ML estimates for real and hypothetical materials (not calculations)

[ML-r2SCAN+rVV10] monoclinic Sc3FeCd4Ag8Se12S4 in Cm: theoretical density = 5.48 g/cc